Estimated by a model fitted to DFT

We ran ML-predicted r2SCAN+rVV10 on tetragonal Mo5Si3 (100)/orthorhombic NiSi (001) and found that its work of separation is 4.19 J/m².
We ran ML-predicted r2SCAN+rVV10 on cubic TiIr3 (110)/cubic YMg (110) and found that its work of separation is 4.69 J/m².
When P-6m2 NbN(10-10) on Immm Rb2PtS2(001) is calculated with ML-predicted r2SCAN+rVV10 (remark: this method failed a lab check: work of separation), the work of separation is 0.59 J/m².
We ran ML-predicted r2SCAN+rVV10 on cubic Fe (110)/tetragonal Cr5B3 (112) and found that its work of separation is 5.3 J/m².
We ran ML-predicted r2SCAN+rVV10 on P63/mmc Co(0001) on Pm-3m NdZn(111) and found that its work of separation is 3.07 J/m².
We ran ML-predicted r2SCAN+rVV10 on P42/mnm Ti2N(110) on P63/mcm Hf5Ge3(10-10) and found that its work of separation is 3.59 J/m².
When tetragonal SnO2 (100)/tetragonal Sr4As2O (001) is calculated with ML-predicted r2SCAN+rVV10, the work of separation is 1.27 J/m².
When cubic ScPt (110)/tetragonal TaP (001) is calculated with ML-predicted r2SCAN+rVV10, the work of separation is 3.65 J/m².
We ran ML-predicted r2SCAN+rVV10 on P63/mmc NiSb(10-10) on I41/amd TiO2(101) (remark: this method failed a lab check: work of separation) and found that its work of separation is 0.36 J/m².
We ran ML-predicted r2SCAN+rVV10 on hexagonal NbAu2 (11-20)/tetragonal Ba4Sb2O (001) (remark: this method failed a lab check: work of separation) and found that its work of separation is 1.45 J/m².
When orthorhombic YGe (001)/monoclinic Pb2O3 (100) is calculated with ML-predicted r2SCAN+rVV10 (remark: this method failed a lab check: work of separation), the work of separation is 2.17 J/m².
When orthorhombic PtGe (001)/α-B6O (01-12) is calculated with ML-predicted r2SCAN+rVV10 (remark: this method failed a lab check: work of separation), the work of separation is 2.29 J/m².